| crystal | symmetry | system | functional | valence band maximum below the vacuum level [eV] |
|---|---|---|---|---|
| RuSeO | P2_13, cubic | (210) facet, from the bulk band edges | ML-HSE | 5.97 |
| SrSnTeSe | Pmm2 | (122) surface, from the bulk band edges | ML-HSE | 3.96 |